Formula, Symmetry, System, Theory, Result
PtIn2 on InAlAs2(001), -, -, ML-r²SCAN, interface energy 0.94 J/m²
BaGeO2(SO4), P21/c, at 300 K, ML-r²SCAN, isotopically pure lattice thermal conductivity 1.58 W/(m K)